Estimates for ideal, clean interfaces

{"compound": "ZrIr3(111) (Pm-3m) on CeO2(110) (Fm-3m)", "method": "ML-r²SCAN+rVV10", "remark": "this method failed a lab check: work of separation", "ideal work of separation (W_sep) [J/m^2]": 1.79}
{"compound": "MgAu(111) (Pm-3m) on TmTl(111) (Pm-3m)", "method": "ML-r²SCAN+rVV10", "ideal work of separation (W_sep) [J/m^2]": 2.24}
{"compound": "P-3m1 SiTe2(0001) on Pm-3m PrHg(110)", "method": "ML-r²SCAN+rVV10", "ideal work of separation (W_sep) [J/m^2]": 1.71}
{"compound": "Hf5Si3(0001) (P63/mcm) on ZnS(0001)A (P63mc) [4H polytype]", "method": "ML-r²SCAN+rVV10", "remark": "this method failed a lab check: work of separation", "ideal work of separation (W_sep) [J/m^2]": 2.6}
{"compound": "P6/mmm NbAu2(10-10) on I41/amd TiO2(112)", "method": "ML-r²SCAN+rVV10", "remark": "this method failed a lab check: work of separation", "ideal work of separation (W_sep) [J/m^2]": 2.39}
{"compound": "ScAl3(111) (Pm-3m) on Ba2MgWO6(111) (Fm-3m)", "method": "ML-r²SCAN+rVV10", "remark": "this method failed a lab check: work of separation", "ideal work of separation (W_sep) [J/m^2]": 1.79}
{"compound": "Ti(10-11) (P63/mmc) on PrB6(111) (Pm-3m)", "method": "ML-r²SCAN+rVV10", "ideal work of separation (W_sep) [J/m^2]": 3.9}
{"compound": "Ce(001) on BN(110) (zinc blende structure)", "method": "ML-r²SCAN+rVV10", "remark": "this method failed its lab check", "separation work [J/m^2]": 1.86}
{"compound": "Fm-3m TbAs(100) on Pnma NiSi(011)", "method": "ML-r²SCAN+rVV10", "ideal work of separation (W_sep) [J/m^2]": 1.66}
{"compound": "Fm-3m LuS(100) on P63/mcm Ti5Si3(0001)", "method": "ML-r²SCAN+rVV10", "ideal work of separation (W_sep) [J/m^2]": 2.05}
{"compound": "P4/mcc NbTe4(111) on P63/m PrBr3(10-10)", "method": "ML-r²SCAN+rVV10", "remark": "this method failed a lab check: work of separation", "ideal work of separation (W_sep) [J/m^2]": 0.24}
{"compound": "I-42m Cu2ZnGeS4(110) on F-43m InP(110)", "method": "ML-r²SCAN+rVV10", "ideal work of separation (W_sep) [J/m^2]": 0.82}